Machine-learning estimates for materials that may not exist

ML-r2SCAN predicts that LaAg2F6 in C2/m has a bare plasma frequency ωpl of 0.76 eV.
ML-r2SCAN predicts that NbPd2Zn in #123 has a bare plasma frequency ωpl of 5.64 eV.
ML-r2SCAN gives Eu2Rh5B4 in #69 a bare plasma frequency ωpl of 2.53 eV.
ML-r2SCAN gives Ti2Cu9Pb in P4/mmm a bare plasma frequency ωpl of 3.34 eV.
ML-r2SCAN predicts that Pt2InSn2 in P63/mmc has a bare plasma frequency ωpl of 5.82 eV.
ML-r2SCAN gives BaCu3Sb2 in C2/m a bare plasma frequency ωpl of 3.05 eV.
ML-r2SCAN gives Y5CaZn4 in #123 a bare plasma frequency ωpl of 2.82 eV.
ML-r2SCAN gives Y3Al3Ni2Ag4 in #38 a bare plasma frequency ωpl of 3.56 eV.
ML-r2SCAN gives LaRh in I4mm a bare plasma frequency ωpl of 2.92 eV.
ML-r2SCAN gives Ti5Al4V5C6 in #166 a bare plasma frequency ωpl of 2.57 eV.
ML-r2SCAN gives TmPd10Al2 in #129 a bare plasma frequency ωpl of 3.86 eV.
ML-r2SCAN gives Sc4Mg4O3 in #174 a bare plasma frequency ωpl of 3.01 eV.